ML-DFT (r2SCAN) predicts that Co3SiO4 in I-42m has an energy by which FM order is favored over the best competing order of -44 meV per magnetic atom.

ML-r²SCAN+rVV10 predicts that monoclinic PaAsS4 in No. 12 has a conduction-band density-of-states effective mass of 6 m0.

ML-r²SCAN+rVV10 and r²SCAN predicts that RbYbCl3 in Pm-3m has a Fröhlich α (electrons) of 4.

ML-r²SCAN+rVV10 predicts that orthorhombic Y4Sn2Te9Pb3 in No. 44 has a mean atomic volume of 33 Å³/atom.

ML-r²SCAN with HSE06 band edges predicts that Hg on Ca's site in Hg2CaO3 in P4/m (in the growth that favours it most) (remark: further charges may be stable) has a formation energy in the +2 charge state with the Fermi level at the valence band maximum of 0.5 eV.

ML-DFT (r2SCAN) gives rhombohedral PbMo6O12 in No. 148 an effective mass of holes in the c direction of 5 m0.

ML-DFT (r2SCAN) predicts that orthorhombic ScVCr5CoB10 in No. 51 has an interconnect figure of merit ρλ of 28 ×10⁻¹⁶ Ω m².

ML-DFT (r2SCAN) predicts that rhombohedral Hf5In2C3 in No. 166 has a universal elastic anisotropy (AU) of 0.05.

ML-DFT (r2SCAN) predicts that rhombohedral Ni2AlNbO6 in No. 148 has an elastic modulus (E) of 266 GPa.

ML-r²SCAN+U shifted to the HSE06 gap predicts that orthorhombic Ba3Cr2O7 in No. 36 has a direct absorption edge (α = 1 μm⁻¹) of 2.6 eV.

ML-DFT (r2SCAN) gives tetragonal Mn(H2AsO2)2 in No. 139 an electron effective mass me* along the c direction of 1.7 m0.

ML-DFT (r2SCAN) predicts that Ni2Ge in Pnma has an energy of the lowest plasmon mode of 19 eV.

ML-DFT (r2SCAN) gives orthorhombic CaCu6Au6 in No. 71 a longitudinal sound velocity of 3.7 km s⁻¹.

ML-DFT (r2SCAN) gives tetragonal Mg2ZrIn9 in No. 123 a formation energy E_f calculated with spin–orbit coupling (SOC) of -0.1 eV atom⁻¹.

ML-DFT (r2SCAN) predicts that orthorhombic VCu2P3 in No. 26 has a Debye sound velocity vD of 3.8 km s⁻¹.

ML-r²SCAN+rVV10 gives trigonal RbCaLaCl6 in No. 149 a mean atomic volume of 34 Å³/atom.